# Learned estimates of DFT results for known or invented materials (not first-principles results)

[ML-r2SCAN] Mo with H in solid solution (450 K): free energy of solute segregation to grain boundaries = -0.91 eV
[ML-r2SCAN] Pt with Mn in solid solution (450 K): free energy of solute segregation to grain boundaries = 0.08 eV
[ML-r2SCAN] Au with Hf in solid solution (450 K): free energy of solute segregation to grain boundaries = -0.19 eV
[ML-r2SCAN] In-doped hcp-Co at 850 K: free energy of solute segregation to grain boundaries = -0.58 eV